Estimates, from a fitted model

Columns: ML-estimated Poisson ratio; ML-estimated highest Raman-active frequency [cm⁻¹]; ML-estimated bulk modulus [GPa]
Nd₀.₉₇Pr₀.₀₃, 0.28 120 32
Be₃Cd₀.₆₃Bi₀.₃₇N, 0.21 790 120
CuSnSb₃Se₇, 0.29 220 35
Cu₂Ga₀.₁₂Ge₀.₈₈Se₃, 0.27 290 48
AlSbH3N6, 0.27 3000 34
TmV2AsP5, 0.20 450 130
TiP₂, 0.21 450 150